Surrogate-model predictions

| formula | system | method | binding energy (neutral pair from neutral constituents, positive if bound) [eV] |
|---|---|---|---|
| monoclinic HfO2 | Cr–W defect pair (Cr_{i}–W_{Hf}) | estimated hybrid DFT (HSE06) | 0.62 |